# Approximate values from a learned model for materials that may not exist

When the (10-17) surface of MgTa9Mn3Pt3N8 (R-3m) is calculated with ML-r²SCAN, the electron work function is 4.0 eV.